ML-r²SCAN gives La3Al6ZnAu2 (space group I4/mmm) a 400–700 nm absorption cross section per volume of a sphere in water in the small-particle limit of 15.0 μm²/μm³.
ML-r²SCAN predicts that AlCo2SiPd (space group P4/mmm) has a 400–700 nm absorption cross section per volume of a sphere in water in the small-particle limit of 19.1 μm²/μm³.
ML-r²SCAN gives Ti9In3C2 (space group I4mm) a 400–700 nm absorption cross section per volume of a sphere in water in the small-particle limit of 13.4 μm²/μm³.
ML-r²SCAN gives ErRh3B2 (space group P6/mmm) a 400–700 nm absorption cross section per volume of a sphere in water in the small-particle limit of 18.0 μm²/μm³.
ML-r²SCAN gives NdIrGe (space group P63/mmc) a 400–700 nm absorption cross section per volume of a sphere in water in the small-particle limit of 17.8 μm²/μm³.
ML-r²SCAN predicts that Sr2Pd4Ga3Si (space group P-4m2) has a 400–700 nm absorption cross section per volume of a sphere in water in the small-particle limit of 34.5 μm²/μm³.
ML-r²SCAN gives MnRh2Zn (space group Fm-3m) a 400–700 nm absorption cross section per volume of a sphere in water in the small-particle limit of 13.5 μm²/μm³.
ML-r²SCAN gives Ca2Ge5W3Au (space group P21212) a 400–700 nm absorption cross section per volume of a sphere in water in the small-particle limit of 11.2 μm²/μm³.
ML-r²SCAN gives NbTaMn3 (space group Cm) a 400–700 nm absorption cross section per volume of a sphere in water in the small-particle limit of 10.6 μm²/μm³.
ML-r²SCAN predicts that W5Mo4Fe (space group P4/mmm) has a 400–700 nm absorption cross section per volume of a sphere in water in the small-particle limit of 9.9 μm²/μm³.
ML-r²SCAN predicts that LaPdTaN (space group P4/nmm) has a 400–700 nm absorption cross section per volume of a sphere in water in the small-particle limit of 18.4 μm²/μm³.
ML-r²SCAN gives La9ZnIn3Ag2 (space group P2/c) a 400–700 nm absorption cross section per volume of a sphere in water in the small-particle limit of 21.3 μm²/μm³.